Machine-learning estimates for known or invented materials (not calculations).

Q: What does ML-r2SCAN give for Y3RhIr2 [P4/mmm]?
A: The lowest bulk plasmon energy is 11.6 eV.

Q: What does ML-r2SCAN+rVV10 give for SrPb3Br8 [R-3m]?
A: The cell volume per atom is 35.6 Å³ per atom.